{"compound": "O5PtRb2Te", "space_group": "P-1", "method": "ML-r2SCAN meta-GGA", "remark": "without LO-TO splitting", "highest optical phonon frequency at Γ [cm-1]": 729}
{"compound": "Rh2SSn", "space_group": "Fm-3m", "system": "(331) slab", "method": "ML-r2SCAN meta-GGA", "surface energy [J/m2]": 0.47}
{"compound": "NaGaPbO4", "space_group": "Pnma", "system": "(100) surface", "method": "ML-r2SCAN meta-GGA", "valence band maximum below the vacuum level [eV]": 5.46}
{"compound": "Y2O3(110) covered by Ir(111)", "method": "ML-r2SCAN+rVV10 with HSE06 band edges", "φBn [eV]": 2.86}
{"compound": "InGaTeO6", "space_group": "P42nm", "system": "Li on Te's site", "method": "ML-r2SCAN with HSE06 band edges", "remark": "further charges may be stable", "(0/1−) level relative to the valence band maximum [eV]": 1.15}
{"compound": "amorphous Si51Te49", "method": "ML-r2SCAN+rVV10", "remark": "a learned potential made the glass", "gravimetric density [g/cm3]": 4.04}
{"compound": "Pnma YF3(101) on R-3c Al2O3(01-12)", "method": "ML-r2SCAN+rVV10 with HSE06 band edges", "VBO (YF3 relative to Al2O3) [eV]": -2.96}
{"compound": "amorphous Te0.35As0.28S0.16Ge0.13Ga0.08", "method": "ML-r2SCAN+D3", "remark": "a learned potential made the glass", "energy of formation (E_form) [eV/atom]": -0.06}
{"compound": "Aurivillius-phase calcium bismuth niobate", "method": "ML-r2SCAN meta-GGA", "hole effective mass mp* [m_e]": 5.0}
{"compound": "Co3Si6V", "space_group": "P-4c2", "method": "ML-r2SCAN meta-GGA", "E_form [eV/atom]": -0.33}
{"compound": "AlGaN2(0001) covered by ScIr2", "method": "ML-r2SCAN with HSE06 band edges", "remark": "this method failed a lab check", "φBn [eV]": 1.53}
{"compound": "amorphous Si0.74Al0.17Zr0.09O1.92", "method": "ML-r2SCAN+rVV10", "remark": "a learned potential made the glass", "gravimetric density [g/cm3]": 2.53}
{"compound": "VIr3(100)/Sb2Te2Se(0001) interface", "method": "ML-r2SCAN+rVV10 with HSE06 band edges", "remark": "this method failed a lab check", "φBn [eV]": -0.24}
{"compound": "largely disordered Zr3Ni on amorphous Al2O3", "method": "ML-r2SCAN meta-GGA", "remark": "a learned potential made the glass; this method failed a lab check", "gate electrode EWF [eV]": 3.60}
{"compound": "Sb", "space_group": "R-3m", "system": "dilute Au solute", "method": "ML-r2SCAN+rVV10", "dissolution energy from the elemental solute [eV]": 0.64}
{"compound": "ordered Sn0.125Ge0.875S", "space_group": "R3m", "method": "ML-r2SCAN and r2SCAN+rVV10", "low-frequency dielectric constant": 20.9}
{"compound": "bismuth vanadate", "space_group": "Pnna", "system": "Te atom occupying a Bi lattice site, in the growth that favours it most", "method": "ML-r2SCAN with HSE06 band edges", "remark": "further charges may be stable", "energy of defect formation with the Fermi level at the gap centre [eV]": -0.10}
{"compound": "Ba3RhSn3", "space_group": "C2/m", "method": "ML-r2SCAN meta-GGA", "plasma frequency [eV]": 2.09}
{"compound": "amorphous In0.66Ge0.28W0.06O1.73", "method": "ML-r2SCAN with HSE06's shift", "remark": "a learned potential made the glass; this method failed a lab check", "predicted Tauc gap [eV]": 2.91}
{"compound": "CsPaAs2", "space_group": "P63/mmc", "method": "ML-r2SCAN meta-GGA", "me* [m_e]": 6.1}
{"compound": "CaSb2Zn2", "space_group": "P-3m1", "method": "ML-r2SCAN meta-GGA", "E_form [eV/atom]": -0.55}
{"compound": "CuW3", "space_group": "Immm", "method": "ML-r2SCAN meta-GGA", "ρ(300 K) [micro-ohm cm]": 11.3}
{"compound": "C4CoY2", "space_group": "Ibam", "system": "(100) slab", "method": "ML-r2SCAN meta-GGA", "work function φ [eV]": 3.02}
{"compound": "CdInAsS", "space_group": "R3m", "system": "As vacancy", "method": "ML-HSE06 hybrid DFT", "remark": "further charges may be stable", "(1+/0) level relative to the valence band maximum [eV]": 0.81}